compound; space group; system; theory; remark; result
BiBTeO₆; C2/m, monoclinic; -; ML-r2SCAN+rVV10; -; bulk modulus 144 GPa
CaRh4Si2; P42/mnm; -; ML-r²SCAN; -; energy of formation -0.79 eV/atom
BiRuSI₃; P2₁/c, monoclinic; -; ML-HSE; without LO-TO splitting; top optical phonon 367 cm-1
P6/mmm ScB₂(11-20) deposited on P-6m2 WC(10-10); -; -; ML-r2SCAN+rVV10; this method failed a lab check; work of separation 3.99 J/m²
Zr₂Ag deposited on GaP(001); -; -; ML-r2SCAN with HSE06 band edges; this method failed a lab check; electron barrier 1.00 eV
Al₂O(SeO₃)₂; Pmm2, orthorhombic; -; ML-HSE06, on the structure from r2SCAN+rVV10; -; electronic permittivity in HSE06 3.18
Cs₂MgZrSe₄; Fddd, orthorhombic; (1 1 1) slab; ML-r2SCAN+rVV10; -; surface energy 0.23 J/m2
LaGaO₃/NaSbO₃ heterojunction grown on YInO₃(001); -; -; an ML model of a dielectric-dependent hybrid with spin–orbit coupling; this method failed a lab check; electron barrier from the first layer into the second -3.13 eV
amorphous Ge44Si7Sb18Se31; -; -; ML-r2SCAN+D3; a learned potential made the glass; formation energy -0.04 eV/atom
amorphous SiO2/HfO2 with an oxide layer of 75% C and 25% La; -; -; ML-r²SCAN; "a learned potential made the glass; this method failed a lab check; the HfO2 is largely crystalline"; threshold shift -0.660 V
interface between HfV and amorphous HfSiO₄; -; -; ML-r²SCAN; a learned potential made the glass; unrelaxed work of separation 2.91 J/m²
SrV₂O₂F₈; P622, hexagonal; -; ML-GW (G0W0 from r2SCAN); -; predicted band gap 7.87 eV